Properties predicted by machine learning for possibly hypothetical materials (not calculations).

ML-r2SCAN+rVV10 with HSE06 band edges run on CuZn (110) in contact with zircon-structured HfSiO4 (101) finished: electron barrier = 3.5 eV
ML-r2SCAN+rVV10 with HSE06 band edges run on Ni (111) in contact with litharge-structured PbO (001) finished: electron barrier = 0.7 eV
ML-r2SCAN+rVV10 with HSE06 band edges run on Ag (001) in contact with β-YF3-structured YF3 (010) finished: electron barrier = 3.5 eV
ML-r2SCAN+rVV10 with HSE06 band edges run on Zr(0001) on LiYF4(101) (scheelite structure) finished: electron barrier = 3.1 eV